ML-DFT-r2SCAN predicts that CuBiTeS in Cc has a B_0 of 43.6 GPa.
ML-DFT-r2SCAN predicts that IrSi on CdS(0001) has an interfacial energy of 1.48 J/m2.